At the ML-r²SCAN+U level, monoclinic IrInO4 (C2/m) shows a ρλ product along the best axis of 97 ×10⁻¹⁶ Ω m².

At the ML-r²SCAN level, tetragonal Al5Mn2Zn (I4/mmm) shows a ρλ product along the best axis of 16 ×10⁻¹⁶ Ω m².